Surrogate-model predictions

We ran estimated HSE06 on a nearest-neighbor Be_i–Zr_Si pair in β-silicon nitride and found that its Eb for (Zr_Si–Be_i)•• from Zr_Si× + Be_i•• (energy released on pairing) is 0.49 eV.

We ran ML-estimated r²SCAN on diffusion of arsenic-site tellurium via arsenic vacancies in cubic gallium arsenide (GaAs) (F-43m) (zinc-blende, neutral charge state) and found that its migration barrier is 2.99 eV.

We ran ML-predicted r²SCAN on manganese hopping between interstitial positions in cubic scandium oxide (Sc2O3) (Ia-3) (bixbyite, 3+ charge state) and found that its migration barrier is 1.28 eV.

We ran ML-HSE06 on a nearest-neighbor Ga_i–Ge_Ga pair in beta-gallium oxide (C2/m) (remark: shallow levels aren't counted) and found that its (2+/4+) defect level above the top of the valence band is 3.11 eV.

When Ni on Hf's site next to Zr on Hf's site in monoclinic HfO2 (P21/c) is calculated with ML-predicted HSE06, the Eb for Fermi level in the middle of the gap (energy released on pairing) is 0.05 eV.

When a nearest-neighbor Y_Ge–In_Ge pair in α-quartz germanium dioxide (P3_121) is calculated with ML-predicted HSE06 (remark: shallow levels aren't counted), the (0/+) defect level above the top of the valence band is 1.31 eV.

We ran ML-estimated r²SCAN on ruthenium hopping between interstitial positions in cubic cuprous oxide (Cu2O) (Pn-3m) (cuprite, 1+ charge state) and found that its migration barrier is 1.01 eV.

We ran ML-predicted HSE06 on a nearest-neighbor N_i–K_Zr pair in m-zirconia (remark: shallow levels aren't counted) and found that its (5−/4−) defect level above the top of the valence band is 4.38 eV.

When interstitial N next to interstitial O in zinc-blende GaSb (F-43m) is calculated with ML-HSE06, the Eb for Fermi level in the middle of the gap (energy released on pairing) is 0.48 eV.

When diffusion of boron-site hafnium via boron vacancies in cubic boron arsenide (BAs) (F-43m) (zinc-blende, 2- charge state) is calculated with ML-HSE06, the migration barrier is 3.72 eV.

When a nearest-neighbor Cl_i–Y_La pair in rhombohedral lanthanum aluminate is calculated with ML-predicted HSE06, the Eb for (Y_La–Cl_i)× from Y_La× + Cl_i× (energy released on pairing) is 0.29 eV.

We ran ML-predicted HSE06 on a nearest-neighbor F_i–Cu_Si pair in zinc-blende SiGe (ordered alloy) (remark: shallow levels aren't counted) and found that its (−/0) defect level above the top of the valence band is 0.51 eV.

We ran surrogate HSE06 on a nearest-neighbor N_i–H_i pair in anatase titanium dioxide and found that its Eb for Fermi level at the host's own trapped hole's level (energy released on pairing) is -0.25 eV.

We ran ML-predicted HSE06 on a vanadium interstitial defect complexed with tin-site silicon in tetragonal tin monoxide (remark: shallow levels aren't counted) and found that its (+/2+) defect level above the top of the valence band is 0.54 eV.

We ran ML-predicted r²SCAN on diffusion of phosphorus-site carbon via phosphorus vacancies in cubic indium phosphide (InP) (F-43m) (zinc-blende, 2+ charge state) and found that its migration barrier is 2.18 eV.

When a nearest-neighbor Zr_La–In_La pair in A-lanthanum oxide is calculated with ML-estimated HSE06, the Eb for (In_La–Zr_La)• from In_La× + Zr_La• (energy released on pairing) is 0.28 eV.

We ran ML-estimated HSE06 on a nearest-neighbor v_S–Si_S pair in 2H-molybdenum disulfide and found that its Eb for Fermi level in the middle of the gap (energy released on pairing) is 0.78 eV.

We ran ML-HSE06 on a nearest-neighbor Te_N–Cd_Si pair in orthorhombic disilicon dinitride oxide (Si2N2O) (Cmc2_1) and found that its Eb for (Cd_Si–Te_N)••• from Cd_Si• + Te_N•• (energy released on pairing) is 2.74 eV.

When a nearest-neighbor Co_i–Au_Si pair in c-silicon is calculated with estimated HSE06, the Eb for (Au_Si–Co_i)× from Au_Si′ + Co_i• (energy released on pairing) is 1.04 eV.

We ran estimated HSE06 on a nearest-neighbor Sr_Al–Mo_Al pair in B3 aluminum arsenide and found that its Eb for neutral defects (energy released on pairing) is 1.21 eV.

When a nearest-neighbor v_C–Mo_C pair in diamond (carbon) is calculated with surrogate HSE06 (remark: shallow levels aren't counted), the (0/+) defect level below the bottom of the conduction band is 3.92 eV.

When diffusion of silicon-site scandium via silicon vacancies in hexagonal silicon carbide (SiC) (P6_3mc) (4H, 1- charge state) is calculated with estimated HSE06, the migration barrier is 4.79 eV.

We ran ML-estimated r²SCAN on iodine hopping between interstitial positions in cubic zinc sulfide (ZnS) (F-43m) (zinc-blende, 1+ charge state) and found that its migration barrier is 0.63 eV.

We ran ML-estimated HSE06 on a nearest-neighbor Mn_i–Y_Al pair in w-aluminum nitride and found that its Eb for (Y_Al–Mn_i)•••• from Y_Al× + Mn_i•••• (energy released on pairing) is 0.2 eV.

When Si on Ga's site next to interstitial Mn in wurtzite GaN (P63mc) is calculated with surrogate HSE06 (remark: shallow levels aren't counted), the (2+/3+) defect level above the top of the valence band is 1.02 eV.

We ran surrogate HSE06 on a nearest-neighbor Re_Zn–In_Zn pair in B4 zinc oxide and found that its Eb for (In_Zn–Re_Zn)•••• from In_Zn• + Re_Zn••• (energy released on pairing) is -1.35 eV.

When diffusion of nitrogen-site bismuth via nitrogen vacancies in hexagonal tantalum nitride (TaN) (P-6m2) (WC-type) is calculated with ML-predicted r²SCAN, the migration barrier is 5.26 eV.

We ran ML-predicted r²SCAN on diffusion of beryllium-site arsenic via beryllium vacancies in hexagonal beryllium oxide (BeO) (P6_3mc) (wurtzite, 1+ charge state) and found that its migration barrier is 2.62 eV.

We ran ML-predicted r²SCAN on tin hopping between interstitial positions in rhombohedral lithium tantalate (LiTaO3) (R3c) (rhombohedral, 4+ charge state) and found that its migration barrier is 3.12 eV.

When a nearest-neighbor Ca_In–Al_In pair in bixbyite indium oxide (Ia-3) is calculated with ML-predicted HSE06 (remark: shallow levels aren't counted), the (+/2+) defect level below the bottom of the conduction band is 2.47 eV.

We ran ML-HSE06 on a nearest-neighbor Cr_i–v_O pair in θ-alumina (remark: shallow levels aren't counted) and found that its (−/0) defect level above the top of the valence band is 6.16 eV.

When a nearest-neighbor O_i–In_B pair in h-boron nitride is calculated with estimated HSE06 (remark: shallow levels aren't counted), the (−/0) defect level above the top of the valence band is 2.88 eV.